Learned estimates of DFT results:

Compound; Functional; Remark; Result
Sr0.5Pb0.5HfO3/Ba0.5Pb0.5HfO3 heterojunction (substrate: LaScO3(001)); an ML model of a dielectric-dependent hybrid with spin–orbit coupling; this method failed a lab check; VBO (Sr0.5Pb0.5HfO3 − Ba0.5Pb0.5HfO3) 0.34 eV
KTaO3/La0.5Y0.5Sc0.5Lu0.5O3 on BaTiO3(001); an ML model of a dielectric-dependent hybrid with spin–orbit coupling; this method failed a lab check; VBO (KTaO3 − La0.5Y0.5Sc0.5Lu0.5O3) -0.36 eV
PbHfO3/K0.5Ag0.5NbO3 heterojunction (substrate: SrHfO3(001)); an ML model of a dielectric-dependent hybrid with spin–orbit coupling; this method failed a lab check; VBO (PbHfO3 − K0.5Ag0.5NbO3) 0.37 eV
LaAl0.75Lu0.25O3/Na0.5Ag0.5TaO3 heterojunction (substrate: LaAl0.25Sc0.75O3(001)); an ML model of a dielectric-dependent hybrid with spin–orbit coupling; this method failed a lab check; VBO (LaAl0.75Lu0.25O3 − Na0.5Ag0.5TaO3) -0.20 eV
Sr0.5Pb0.5HfO3/PbTiO3 on LaInO3(001); an ML model of a dielectric-dependent hybrid with spin–orbit coupling; this method failed a lab check; VBO (Sr0.5Pb0.5HfO3 − PbTiO3) -0.25 eV
β-Al1.5In0.5O3/β-Al0.25In0.25Ga1.5O3 on β-Ga2O3(001); an ML model of a dielectric-dependent hybrid with spin–orbit coupling; this method failed a lab check; VBO (β-Al1.5In0.5O3 − β-Al0.25In0.25Ga1.5O3) -0.29 eV
Sr0.5Pb0.5SnO3/LaSc0.75In0.25O3 heterojunction (substrate: BaSnO3(001)); an ML model of a dielectric-dependent hybrid with spin–orbit coupling; this method failed a lab check; VBO (Sr0.5Pb0.5SnO3 − LaSc0.75In0.25O3) 0.35 eV
β-Al0.5In0.25Ga1.25O3/β-Al1.5In0.25Ga0.25O3 on β-Al0.5In0.5GaO3(001); an ML model of a dielectric-dependent hybrid with spin–orbit coupling; this method failed a lab check; VBO (β-Al0.5In0.25Ga1.25O3 − β-Al1.5In0.25Ga0.25O3) 0.38 eV